* Cu2 K1 Sc3 Se6 (space group C2/m): ML-hybrid DFT (HSE06) predicted band gap 1.45 eV